TiCrSbIn in F-43m, no. 216; ML-r2SCAN; CIE 1976 lightness 75
Y<sub>4</sub>ScS<sub>7</sub> in Cm, no. 8; ML-r2SCAN; CIE 1976 lightness 44
Ho<sub>3</sub>Sb<sub>3</sub>Se<sub>6</sub>S<sub>4</sub> in P-3m1, no. 164; ML-r2SCAN+rVV10; CIE 1976 lightness 66
Pd<sub>7</sub>Si<sub>2</sub>Te in Cmc2<sub>1</sub>, no. 36; ML-r2SCAN; CIE 1976 lightness 78
LaAu<sub>3</sub>Zn<sub>2</sub> in P6/mmm, no. 191; ML-r2SCAN; CIE 1976 lightness 82
Sc<sub>6</sub>TeO<sub>3</sub>S<sub>2</sub> in C2/m, no. 12; ML-r2SCAN; CIE 1976 lightness 76
YOsIrZn in F-43m, no. 216; ML-r2SCAN; CIE 1976 lightness 81
ZrIr4Zn2Cu in P2/m; ML-r2SCAN; CIE 1976 lightness 77